# Properties predicted by machine learning for possibly hypothetical materials (not first-principles results)

1. amorphous Ge–S (66 at.% Ge and 34 at.% S): ML-r²SCAN (remark: a learned potential made the glass) static k value 20.7
2. GaN–Ga0.6Al0.4S0.91N0.39 interface: ML-r2SCAN with hybrid band edges (remark: a learned potential made the glass; this method failed a lab check) conduction band offset (CBO, Ga0.6Al0.4S0.91N0.39 minus GaN) 1.19 eV
3. K2LiAsO4 (space group C2/m): ML-r²SCAN hole eff. mass 7.3 m_0
4. antimony triiodide (space group R-3, No. 148), C-on-Sb substitution (C(Sb)): ML-r2SCAN+rVV10 with HSE06 band edges (remark: further charges may be stable) acceptor ionization energy (0/-) 0.80 eV
5. MgZnO2 (space group Pmc21, No. 26), Li-on-Mg substitution (Li(Mg)): ML-r2SCAN with HSE06 band edges (remark: further charges may be stable) acceptor ionization energy (0/-) 1.23 eV
6. Au2InAlSe4 (space group P-1, No. 2): ML-r2SCAN+rVV10 bulk modulus B_0 26.1 GPa
7. La2Zr5ScAl6Ga (space group C2/m, No. 12): ML-r²SCAN ΔE_f -0.48 eV per atom
8. Ga0.4375Al0.5625Sb/InAs heterostructure grown on GaSb(110): ML-HSE06 with spin–orbit coupling (remark: this method failed a lab check) valence-band edge of Al0.5625Ga0.4375Sb above that of InAs 0.40 eV
9. KRh3O6 (space group P63/m): ML-r²SCAN bulk modulus B_0 61 GPa
10. Bi3Lu on amorphous Al2O3: ML-r²SCAN (remark: a learned potential made the glass; this method failed a lab check) eWF 3.87 eV
11. RbNaCeS3 (space group P21/m): ML-r2SCAN+rVV10 ΔE_f -1.77 eV per atom
12. SrSnOS (space group Pbcm, No. 57): ML-r2SCAN+rVV10 electron effective mass 0.62 m_0
13. In0.5Ga0.5P0.75Sb0.25/In0.375Al0.625P on GaP(001): ML-HSE06 with spin–orbit coupling (remark: this method failed a lab check) conduction-band edge of In0.375Al0.625P above that of In0.5Ga0.5P0.75Sb0.25 -0.05 eV
14. Ag24SbO4(TaO4)7 (space group I23, No. 197): ML-r2SCANh estimated E_g 1.71 eV
15. SrAg3F6 (space group P21/c): ML-r²SCAN electron effective mass 18.3 m_0
16. F-43m CdTe(110) on P63/mmc MoSe2(0001), fit 2: ML-r2SCAN+rVV10 with HSE06 band edges valence-band edge of CdTe above that of MoSe2 -0.14 eV
17. Mn2GeTeO8 (space group P21/c, No. 14), Mn interstitial migration, ion charge: 2, path: the easiest: ML-HSE06 on a learned potential's paths activation energy for migration 1.30 eV
18. amorphous ZnWGeSnOx (Zn:W:Ge:Sn = 58:18:16:8): ML-r2SCAN with HSE06's shift (remark: a learned potential made the glass; this method failed a lab check) estimated Tauc gap energy E_T 3.74 eV
19. SiO2/HfO2 (amorphous, oxide dipole layer with Ta/Tl = 75/25): ML-r²SCAN (remark: a learned potential made the glass; this method failed a lab check; the HfO2 is largely crystalline) Vth change -0.452 V
20. Si3Be gate electrode on ZrO2: ML-r²SCAN (remark: a learned potential made the glass) unrelaxed W_sep 2.46 J/m^2
21. Sc9MgIn2 (space group P4/mmm, No. 123): ML-r²SCAN shear modulus μ 39.0 GPa
22. Ti2Co4Si5Tc3Mo2 (space group R32, No. 155), (10-11) surface plane: ML-r²SCAN vacuum work function 4.34 eV
23. AlHfO2(BO3) (space group Cc, No. 9): ML-r²SCAN hole eff. mass 3.19 m_0
24. Ac2FeTiO6 (space group R-3m): ML-r2SCAN+U and HSE06 ion-clamped dielectric constant 5.01
25. KTaOI4 (space group C2, No. 5): ML-HSE06 estimated E_g 1.78 eV
26. Lu3GaS2 (space group Immm): ML-r2SCAN+rVV10 shear modulus μ 60 GPa
27. AlBe gate electrode on HfO2: ML-r²SCAN (remark: a learned potential made the glass; this method failed a lab check) eWF 3.46 eV
28. Rb2MgGeTe4 (space group I-42m, No. 121): ML-r2SCAN+rVV10 mean κ_lat at room temperature with no phonon–isotope scattering (r2SCAN phonon BTE) 1.23 W m-1 K-1
29. BiScO4 (space group Cmmm, No. 65), H at an interstitial site (H(i)): ML-DD-RSH-CAM (remark: further charges may be stable) trap level E_t − E_v (+/0) 2.61 eV
30. ZnTe(100) on top of TiAl(101): ML-r2SCAN+rVV10 (remark: this method failed a lab check) separation work 1.58 J/m^2
31. Zn2WOs (space group Fm-3m, No. 225): ML-r²SCAN estimated E_g 0.00 eV
32. SrLa2O4 (space group I-42d): ML-r²SCAN static ε_r 30.7